Predictions of a model fitted to DFT for materials that may not exist (not simulated directly)

- bilayer CuTe2Cl: ML-r²SCAN+rVV10 (remark: this method failed a lab check) interlayer separation energy 0.329 J m-2